AgVAl2O6 (P2/c), v_O^0 defect, O-rich growth conditions / ML-r²SCAN+rVV10 / defect formation energy: 3.8 eV
Nb5GaGe3 (P63/mcm), neutral Ga vacancy, Ga-rich / ML-r2SCAN / defect formation energy: 1.2 eV
ordered Ga0.5Sc1.5N (P63/mmc), V_N^0 defect, N-rich growth conditions / ML-r2SCAN / defect formation energy: 4.9 eV
LaCuGa (P-62m), neutral Ga vacancy, Ga-rich / ML-r2SCAN / defect formation energy: 1.7 eV
SrCu2Sb2 (P4/nmm), V_Cu^0 defect, Cu-rich growth conditions / ML-r2SCAN / defect formation energy: 0.1 eV
ordered MgTe0.8S0.2 (I-4m2), V_S^0 defect, S-rich growth conditions / ML-r²SCAN+rVV10 / defect formation energy: 4.7 eV
COsB2 (Pnma), V_C^0 defect, C-rich growth conditions / ML-r2SCAN / defect formation energy: 0.3 eV
ThZr4SnS11 (Pnma), V_Zr^0 defect, Zr-rich growth conditions / ML-r²SCAN+rVV10 / defect formation energy: 6.7 eV